However they are worded, all statements below give machine-learned estimates of the named method's results, not calculations or measurements. Some random noise has been added.

In this work, the binding energy (positive if they attract) (between neutral defects) for the chromium-magnesium pair (Cr(Ga)–Mg(Ga)) in GaSb at the ML-HSE06 level is about 0.62 eV.
We consider the Cu_{i}-La_{Ga} complex in alpha-GaN, for which the ML-HSE06 pair binding energy (neutral defects, energy released on pairing) is 0.3 eV.
Next is a pair made of O-site Br and O-site P in cubic scandium sesquioxide, where ML-HSE06 puts the binding energy (neutral pair from neutral constituents, positive = bound) at about 2.5 eV.
Method: ML-HSE06; property: E_bind (neutral pair from neutral constituents, energy released on pairing); structure: the Li–C complex (Li_Si–C_i) in 3C-SiC; value: 4.1 eV.
The association energy (energy cost of separating the pair) for neutral defects obtained with ML-HSE06 for a complex of silver at an interstitial site and titanium incorporated on the zinc sublattice (Ag_i–Ti_Zn) in InGaZnO4 (IGZO) (P2/m, chemically ordered alloy) is about 0.0 eV.
The ML-HSE06 prediction for the pair binding energy for neutral defects (isolated defects minus complex) of F on O's site next to interstitial Ti in ZrSiO4 (I41/amd) is about -0.68 eV.
If ML-HSE06 is used for Se on O's site next to interstitial Sc in tetragonal SrTiO3 (I4/mcm), the resulting Eb (neutral pair from neutral constituents, > 0 is attractive) is 0.89 eV.
When the (Sb_N + Coᵢ) complex in hexagonal BN is treated with ML-HSE06, the binding energy E_b for neutral pair from neutral constituents (energy released on pairing) is 1.1 eV.
The value we adopt for the ML-HSE06 binding energy (positive if they attract) (between neutral defects) of the N-O pair (N<sub>O</sub>–O<sub>i</sub>) in hafnon (HfSiO<sub>4</sub>) is about 1.68 eV.
The ML-HSE06 value of the pair binding energy for neutral defects (positive means attraction) for Ca on La's site next to Ge on La's site in rhombohedral LaAlO3 (R-3c) is 3.5 eV.
Property: binding energy (neutral defects, isolated defects minus complex); system: the Be_Hf–H_O center in ferroelectric orthorhombic HfO₂; ML-HSE06 value: about 1.69 eV.
The binding energy (positive if they attract) (between neutral defects) obtained with ML-HSE06 for the Mg-N pair (Mg(In)–N(O)) in cubic diindium trioxide is 0.40 eV.
If you need the pair binding energy (neutral defects, energy cost of separating the pair) for yttrium incorporated on the lanthanum sublattice paired with an interstitial iron atom in A-lanthanum sesquioxide, ML-HSE06 gives 0.77 eV.
The ML-HSE06 functional places the pair binding energy (neutral defects, energy released on pairing) for the chlorine–beryllium complex (Cl_i–Be_Si) in zircon-type HfSiO4 at 4.2 eV.
Checked the ML-HSE06 pair binding energy (neutral defects, energy cost of separating the pair) for a vacancy of Cd next to Fe on Cd's site in zinc-blende CdTe (F-43m) and got about 0.94 eV.
The binding energy Eb (> 0 is attractive) for neutral defects for a pair made of the O interstitial and Si at the Se position in 2H-Se₂W (P6₃/mmc, #194), according to ML-HSE06, is 1.73 eV.
According to ML-HSE06, the binding energy (positive if they attract) (between neutral defects) for a S dopant on a N site adjacent to a Nb interstitial (S_N–Nb_i) in GaN equals 0.4 eV.
